Estimates, from a fitted model

Columns: ML-estimated room-temperature thermal conductivity [W m⁻¹ K⁻¹]; ML-estimated highest optical mode frequency [meV]; ML-estimated bulk modulus [GPa]; ML-estimated Debye temperature [K]; ML-estimated formation enthalpy [eV/atom]
Ag9BiTe6 is 0.228 20.7 46.8 139 -0.14
Nd0.6La1.4Si2O7 is 1.75 126 119 450 -3.58
Ce1.92Nd0.08O3 is 2.89 57.9 115 359 -3.77
La15VCoSn10 is 0.89 23.5 54 199 -0.76
RbAg2I3 is 0.164 17.6 11.3 94.8 -0.78
In2Ga6Ag2SeS12 is 1.18 48.4 46.7 260 -0.78
CuCr1.11Sn0.89S4 is 1.33 47.1 78 310 -0.67
AgLaSiO4 (Pbcn) is 1.51 117 104 358 -2.80
Cu3PrSi2 is 22.2 45.3 111 385 -0.47
Sr2Pd12Ge7 is 13.4 31.5 124 262 -0.64
NiPS0.92Se2.08 is 5.0 66.7 31.7 195 -0.34
Ca0.68Sr0.32F2 is 4.02 45.3 76 446 -4.23
LuSi3AgMo2O14 is 2.05 142 98 416 -2.56
AgAuS2 is 1.12 41.0 42.4 157 -0.08
NiAg6O4 is 1.30 65.9 96 188 -0.39
Bi1.96Sb0.04S3 is 0.78 37.1 36.6 192 -0.30
SiMg0.1Fe1.9O4 is 2.96 119 143 521 -2.24
Ta0.06Nb2.94Al is 12.1 38.0 180 276 -0.19
Rb3DyGaAs3 is 0.94 32.1 23.9 166 -0.76
Li4PrTm3Si2S12 is 1.06 67.6 53 314 -1.75
MnTl6Te4 (P6_3mc) is 0.50 19.6 24.3 111 -0.34
BiSbSe2O is 0.98 52.9 57 184 -0.65
CsAgI2 is 0.262 14.9 13.6 98.9 -1.07
K3YGeS5 is 1.17 52.1 27.7 244 -1.52